Machine-learning estimates for real and hypothetical materials (not simulated directly)

1. Ca₄Hf₂ZrCd₂O₁₂(213̄0) slab (#143), from the bulk band edges: ML-DFT-r2SCAN IP 5.82 eV
2. plutonium chloride (PuCl₃) (#176), (213̄0) facet, from the bulk band edges: ML-DFT-r2SCAN IP 6.26 eV
3. AlCl3 (R-3c), (11-20) surface, from the bulk band edges: ML-DFT-r2SCAN IP 9.10 eV
4. Ta₂Fe₄SnS₁₀O₄(110) slab (#33), from the bulk band edges: ML-r2SCAN+U IP 5.92 eV